Neural-network predictions for materials that may not exist.

Crystal, Symmetry, Method, Result
Ba3CaTa2Sb2O13, P3121, ML-r2SCAN, clamped-ion permittivity ε∞ computed with the r2SCAN functional 4.58
Ca2CHfO6, Fm-3m, ML-PBE0, ε_inf 3.51
RbCdP3O9, P-1, ML-r2SCAN, ε_inf 2.47
RhTlO3, R-3c, ML-r2SCAN, clamped-ion permittivity ε∞ computed with the r2SCAN functional 14.9